Estimates for ideal, clean interfaces

ML-predicted r²SCAN+rVV10 run on cubic LaRu2(111) on top of CsCl-type NdZn(110) finished: work of separation = 2.43 J/m²
ML-predicted r²SCAN+rVV10 run on P4/nmm CaHBr(001) on Ia-3 AgSbF6(110) finished: work of separation = 0.28 J/m²
ML-predicted r²SCAN+rVV10 run on hexagonal YCu5(0001) on top of trigonal Ge2As2Te5(0001) (remark: this method failed a lab check: work of separation) finished: work of separation = 1.47 J/m²
ML-predicted r²SCAN+rVV10 run on C15 HfMo2(100) on top of tetragonal FePt(101) finished: work of separation = 3.98 J/m²
ML-predicted r²SCAN+rVV10 run on trigonal TiSe2(0001) on top of rhombohedral TlBiS2(0001) (remark: this method failed a lab check: work of separation) finished: work of separation = 0.27 J/m²
ML-predicted r²SCAN+rVV10 run on pyrite-type RuTe2(110) on top of cubic SiC2N4(110) finished: work of separation = 0.72 J/m²
ML-predicted r²SCAN+rVV10 run on hexagonal Ru(10-10) on top of rhombohedral RbErS2(0001) (remark: this method failed a lab check: work of separation) finished: work of separation = 0.49 J/m²
ML-predicted r²SCAN+rVV10 run on orthorhombic CrB(111) on top of tetragonal PdHg(101) finished: work of separation = 2.47 J/m²
ML-predicted r²SCAN+rVV10 run on CuAu(101) on C(0001) (graphite structure) (remark: this method failed its lab check) finished: work of separation = 0.45 J/m²
ML-predicted r²SCAN+rVV10 run on Fm-3m NdSb(100) on Fm-3m BaO(100) (remark: this method failed a lab check: work of separation) finished: work of separation = 0.57 J/m²
ML-predicted r²SCAN+rVV10 run on Fm-3m LaMg3(100) on Pm-3m YMg(110) finished: work of separation = 1.54 J/m²
ML-predicted r²SCAN+rVV10 run on γ′-Cu3Al(100) on top of cubic HfB12(111) finished: work of separation = 4.08 J/m²